* monoclinic bismuth sulfide in P2_1/c: ML-r2SCAN+rVV10 (remark: without LO-TO splitting) top zone-centre optical mode 296 cm^-1
* monoclinic Fr(CH4OBr2)Cl·H2O in C2: ML-r2SCAN+rVV10 (remark: without LO-TO splitting) top zone-centre optical mode 3567 cm^-1
* monoclinic Ca4La6Pd3PbC2O24 in P2_1/c: ML-r2SCAN (remark: without LO-TO splitting) top zone-centre optical mode 1307 cm^-1
* K3TaSe4 in Pnma: ML-r2SCAN+rVV10 (remark: without LO-TO splitting) top zone-centre optical mode 301 cm^-1
* monoclinic Na3TeTaZr3O12 in Cc: ML-HSE06 (remark: without LO-TO splitting) top zone-centre optical mode 880 cm^-1
* orthorhombic BaCuLaS2Se in Cmcm: ML-r2SCAN+rVV10 (remark: without LO-TO splitting) top zone-centre optical mode 269 cm^-1
* Ce2ScRuS6 in P-1: ML-r2SCAN (remark: without LO-TO splitting) top zone-centre optical mode 357 cm^-1
* monoclinic Co2MnSe4 in C2/m: ML-r2SCAN (remark: without LO-TO splitting) top zone-centre optical mode 264 cm^-1
* tetragonal Cs2RbCa3Ge6Pt12 in P4/mmm: ML-r2SCAN (remark: without LO-TO splitting) top zone-centre optical mode 268 cm^-1
* tetragonal ZrCu4As2 in I4/mmm: ML-r2SCAN (remark: without LO-TO splitting) top zone-centre optical mode 248 cm^-1
* monoclinic CoSbTe4 in C2/m: ML-r2SCAN+rVV10 (remark: without LO-TO splitting) top zone-centre optical mode 222 cm^-1
* orthorhombic La2Cu3Zn in Fmmm: ML-r2SCAN (remark: without LO-TO splitting) top zone-centre optical mode 196 cm^-1
* Cu5Ge3 in C2/c: ML-r2SCAN (remark: without LO-TO splitting) top zone-centre optical mode 253 cm^-1
* AcAlWO6 in P-31c: ML-r2SCAN (remark: without LO-TO splitting) top zone-centre optical mode 821 cm^-1
* triclinic Mg4S5Cl6 in P-1: ML-r2SCAN+rVV10 (remark: without LO-TO splitting) top zone-centre optical mode 552 cm^-1
* monoclinic LaPSe4 in C2/c: ML-r2SCAN (remark: without LO-TO splitting) top zone-centre optical mode 448 cm^-1
* orthorhombic ZnCaF4 in Cmmm: ML-r2SCAN+U (remark: without LO-TO splitting) top zone-centre optical mode 481 cm^-1
* hexagonal AgSc2AlO5 in P-6m2: ML-r2SCAN (remark: without LO-TO splitting) top zone-centre optical mode 780 cm^-1
* triclinic Ca2Y2Tl2Te2Au2S5 in P1: ML-r2SCAN (remark: without LO-TO splitting) top zone-centre optical mode 298 cm^-1
* monoclinic CuC3N3H4Br in C2/m: ML-r2SCAN (remark: without LO-TO splitting) top zone-centre optical mode 3314 cm^-1
* tetragonal Pb4Lu2O7 in P-42m: ML-r2SCAN (remark: without LO-TO splitting) top zone-centre optical mode 630 cm^-1
* monoclinic LiNO4·H2O in C2/c: ML-r2SCAN (remark: without LO-TO splitting) top zone-centre optical mode 3460 cm^-1
* monoclinic Co2Pd3Pt in C2/m: ML-r2SCAN (remark: without LO-TO splitting) top zone-centre optical mode 240 cm^-1
* monoclinic Na4NiFSi2 in C2/m: ML-r2SCAN (remark: without LO-TO splitting) top zone-centre optical mode 474 cm^-1